Machine-learning estimates, not calculations

ferroelectric orthorhombic HfO2, B_Hf–Y_Hf center by ML-DFT-HSE06 (remark: shallow levels aren't counted) -> transition level above valence band (+2/+1) 0.4 eV
zincblende SiC, Se_C–H_i center by ML-DFT-HSE06 -> binding energy (positive if they attract) (Se_C(+2) + H_i(+1) → Se_C–H_i(+3)) -0.84 eV